Machine-learning estimates for known or invented materials:

ML-DFT-r2SCAN predicts that SrY$_{2}$O$_{2}$ (I4/mmm, #139) has a modulus of rigidity of 19.2 GPa.
ML-DFT-r2SCAN predicts that Hf4Ru12Fe3 (P4/mmm) has a modulus of rigidity of 104 GPa.
ML-DFT-r2SCAN predicts that W2HfSe4 (C2/m) has a modulus of rigidity of 54 GPa.
ML-DFT-r2SCAN gives CdHf$_{2}$S$_{4}$ (Fd$\bar{3}$m, #227) a modulus of rigidity of 20.3 GPa.
ML-DFT-r2SCAN gives YPt4Zn (F-43m) a modulus of rigidity of 62 GPa.
ML-DFT-r2SCAN gives CsBeVS$_{3}$ (R3m, #160) a modulus of rigidity of 28.0 GPa.
ML-DFT-r2SCAN gives La$_{2}$HfNb$_{7}$AsO$_{18}$ (P2$_{1}$, #4) a modulus of rigidity of 68 GPa.
ML-r²SCAN+U gives BaGa$_{2}$O$_{4}$ (Pna2$_{1}$, #33) a modulus of rigidity of 34.4 GPa.